These calculated values have been blurred a little, so none is exact.

Applied to the hydrogen interstitial at the interface between In0.5Ga0.5P and the GaAs(001) substrate (at a coverage of 1.56 × 10¹⁴ atoms cm⁻²), approximate r2SCAN gives the energy to transfer the dopant from the GaAs interior to the interface as -0.2 eV.
Turning to the junction between β-Ga2O3 and β-Al1.5In0.5O3, coherently strained to (010)-oriented β-Al0.75In0.5Ga0.75O3 (remark: this method failed a lab check: barrier for holes), the approximate dielectric-dependent hybrid+SOC VBM of β-Ga2O3 relative to β-Al1.5In0.5O3 amounts to about 0.23 eV.
Approximate HSE06 pair binding energy (EF at the VBM, > 0 is attractive) for the O_N–Be_B pair in BN (F-43m, No. 216): about 1.22 eV.
The shift in the Schottky barrier for electrons obtained with approximate r2SCAN (VASP, relaxed, spin orbit: False) for the Si0.5Ge0.5/amorphous Ni0.50(Si,Ge)0.50 interface (sample 3) with In in place of Si at site 1 of layer 3 (neighboring atoms: 1 Ge and 3 Si) is about 0.51 eV.
Applied to a substitutional Be impurity (Al or Ga site) at the Al0.25Ga0.75As/GaAs(001) interface (at a coverage of 0.78 × 10¹⁴ atoms cm⁻²), approximate r2SCAN gives the energy to transfer the dopant from the Al0.25Ga0.75As interior to the interface as about -0.08 eV.
Within approximate HSE06, the energy barrier for three-dimensional migration for Hf_i diffusion in Y3Al5O12 (Ia-3d, No. 230, garnet, net charge +4) (remark: r2SCAN's barrier changed by -0.31 eV from the smaller supercell to the larger, so it may not be converged in the cell's size; In r2SCAN a form with the displaced host atom further from the guest, or the host further rearranged, lies up to 0.2 eV below the lowest compact form) comes to 1.99 eV.
In approximate r2SCAN, the VBM of Ge relative to Si associated with the interface of germanium grown on (110) silicon is about 0.83 eV.
For the N_O–La_Hf pair in HfZrO4 (Pc, No. 7, ordered alloy), the metastable E_CBM - E(3+/2+) expected from approximate HSE06 is 5.12 eV.
Within the approximate PBE0 approximation, the pair binding energy (Ca_Ga⁻ + Mg_Ga⁻ → (Ca_Ga–Mg_Ga)²⁻, > 0 is attractive) for the Mg_Ga–Ca_Ga pair in monoclinic Ga2O3 takes the value about -0.6 eV.
The approximate HSE06+SOC data give the CBM of AlN relative to In0.0625Al0.8125Ga0.125N for the junction between In0.0625Al0.8125Ga0.125N and AlN, coherently strained to (0001)-oriented AlN as about 0.82 eV.
The approximate HSE06 prediction for the energy to transfer the dopant from the GaAs interior to the interface of Cu as an interstitial at the interface of Al0.25Ga0.75As on GaAs(001) (1.56×10¹⁴ per cm²) is -0.07 eV.
Turning to the MoSeTe/PtSTe vdW heterojunction (remark: this method failed a lab check: barrier for holes), the approximate r2SCAN+rVV10 with HSE06 band edges VBM of PtSTe relative to MoSeTe amounts to -0.4 eV.
Note that the approximate r2SCAN diffusional activation energy for rhodium-vacancy-assisted migration of rhodium-site titanium in Rh is about 3.95 eV.
